Estimates, from a fitted model

Each compound, then its ML-estimated elastic constant C44 [GPa]
AuPt₄Na = 62
PdAl₂Sr₃O₇ = 69
Pt(MoO4)2 = 30.5
PrB₅.₆₇Al₀.₂ = 81
silver monohydride = 23.1
Ba₀.₇₅Sr₀.₂₅ = 9.3
CsF₅Pb₂ = 13.7
cubic Fe₂.₆₃₂₅In₀.₂₉₂₅Zn₀.₀₈₁Mg₀.₀₆₉Ga₁.₉Si₃O₁₂ [Ia3̄d, no. 230] = 77